Output of a DFT surrogate for materials that may not exist:

With ML-DFT (r2SCAN), we obtain for Li2SnSiS4 [I-42m] an average electron effective mass of 0.49 mₑ.
Calculations on orthorhombic AsGaNi<sub>2</sub> [Pmmn, No. 59] with ML-DFT (r2SCAN) yield an estimated E<sub>g</sub> of 0.00 eV.
With ML-r²SCAN+rVV10, we obtain for Ca<sub>2</sub>Ge(011) (Pnma) deposited on IrF<sub>3</sub>(11-20) (R-3c) (remark: this method failed a lab check) an interfacial work of separation of 3.98 J/m².
Calculations on Rb4PbO3 [Pbca] with ML-DFT (r2SCAN) (remark: without LO-TO splitting) yield a highest Γ-point phonon frequency of 493 cm-1.
With ML-r²SCAN+rVV10, we obtain for the (001) surface of monoclinic AgCa<sub>2</sub>Sb<sub>3</sub> [Cm, No. 8] a surface energy σ of 0.56 J/m².
Calculations on amorphous TiO<sub>2</sub>/Ta<sub>2</sub>O<sub>5</sub>-doped HfO<sub>2</sub> (6.2 mol% TiO<sub>2</sub> and 2.6 mol% Ta<sub>2</sub>O<sub>5</sub>) with ML-DFT (r2SCAN) (remark: a learned potential made the glass) yield an ε<sub>s</sub> of 19.7.
Calculations on amorphous Si<sub>0.67</sub>B<sub>0.19</sub>Al<sub>0.08</sub>Ca<sub>0.06</sub>O<sub>1.67</sub>N<sub>0.09</sub> with ML-r²SCAN+rVV10 (remark: a learned potential made the glass) yield a tensile modulus of 64 GPa.
With ML-r²SCAN+rVV10, we obtain for amorphous S<sub>67</sub>Te<sub>31</sub>Si<sub>2</sub> (remark: a learned potential made the glass) a tensile modulus of 13.7 GPa.